Machine-learning estimates, not calculations

{"formula": "4H-SiC", "sg": "P63mc", "case": "1NN complex of a single Li interstitial with substitutional Sc on the Si site", "xc": "ML-HSE06", "remark": "shallow levels aren't counted", "energy of the +1/0 transition above the valence band top [eV]": 0.12}